{"compound": "Ge12H14N2O4Mo", "space_group": "Pc, No. 7", "method": "ML-r2SCAN+rVV10", "electron density of states mass [m_e]": 3.3}
{"compound": "Ba2Pt4InGa3", "space_group": "P-4m2, No. 115", "method": "ML-DFT-r2SCAN", "lowest plasmon [eV]": 11.7}
{"compound": "MoNi4Pd", "space_group": "F-43m", "method": "ML-DFT-r2SCAN", "interband ε2 (3 eV)": 19.6}
{"compound": "Cr3GeC2", "space_group": "P63/mmc, No. 194", "method": "ML-DFT-r2SCAN", "plasmonic quality −ε1/ε2 at 633 nm": 0.07}
{"compound": "cubic TiRu (111)/cubic Si (100) junction, coincidence cell 4", "method": "ML-r2SCAN+rVV10", "interface dipole [eV]": -0.57}
{"compound": "La2Pd4PbSi3", "space_group": "P-4m2, No. 115", "method": "ML-DFT-r2SCAN", "cohesive energy with spin-orbit coupling [eV/atom]": 4.83}
{"compound": "Ru6SnAu", "space_group": "P4/mmm, No. 123", "method": "ML-DFT-r2SCAN", "log moment slope with log volume": 4.45}
{"compound": "HfMnCrN", "space_group": "P2/c, No. 13", "method": "ML-DFT-r2SCAN", "Poisson ratio": 0.199}